These calculated values have been blurred a little, so none is exact

When the complex formed by a Ba dopant on a Hf site and a W dopant on a Hf site in m-hafnium(IV) oxide is calculated with approximate hybrid DFT (HSE06), the E(-/2-) - E_VBM is 4.46 eV. We ran approximate hybrid DFT (HSE06) on Mg on Si's site next to Sc on Si's site in 4H-SiC (space group P63mc) and found that its binding energy (> 0 is attractive) for Mg_Si^{+} + Sc_Si^{0} ⇌ (Mg_Si–Sc_Si)^{+} is 0.47 eV.